# Surrogate-model predictions for possibly hypothetical materials

ML-r2SCAN meta-GGA predicts that LaPtPdGeSb (P4/nmm) has a compressional wave velocity of 4.1 km/s.

ML-r2SCAN meta-GGA gives orthorhombic Al$_{3}$HfLa$_{3}$Pd (#25) a compressional wave velocity of 3.8 km/s.

ML-r2SCAN meta-GGA predicts that cubic AsBa$_{2}$CeO$_{6}$ (#225) has a compressional wave velocity of 5.9 km/s.

ML-r2SCAN meta-GGA gives rhombohedral H$_{4}$SSc$_{2}$ (#166) a compressional wave velocity of 7.8 km/s.

ML-r2SCAN meta-GGA predicts that tetragonal AlNiPd$_{6}$Sc$_{2}$ (#115) has a compressional wave velocity of 5.1 km/s.

ML-r2SCAN meta-GGA gives monoclinic O$_{8}$Sn$_{3}$Sr$_{2}$ (#12) a compressional wave velocity of 5.6 km/s.

ML-r2SCAN meta-GGA gives hexagonal Al$_{3}$BiGa$_{3}$Hf$_{5}$Pb$_{3}$Y$_{2}$ (#193) a compressional wave velocity of 4.1 km/s.

ML-r2SCAN meta-GGA predicts that hexagonal In$_{2}$SiTi$_{6}$ (#189) has a compressional wave velocity of 5.7 km/s.

ML-r2SCAN meta-GGA gives tetragonal Ga$_{5}$Mg$_{4}$Sn (#123) a compressional wave velocity of 3.9 km/s.

ML-r2SCAN meta-GGA gives monoclinic Pt$_{6}$Rh$_{2}$Ru (#12) a compressional wave velocity of 4.7 km/s.

ML-r2SCAN meta-GGA predicts that Ti4Al6Cu3Sn8Pd3 (R-3m) has a compressional wave velocity of 5.0 km/s.

ML-r²SCAN+U predicts that triclinic As$_{4}$CaO$_{14}$V$_{2}$ (#2) has a compressional wave velocity of 5.6 km/s.